These calculated values have been blurred a little, so none is exact

The Li_Al-Y_Al pair in wurtzite AlN was studied in approximate HSE06, where its CBM-referenced depth of ε(-1/-2) equals 3.16 eV.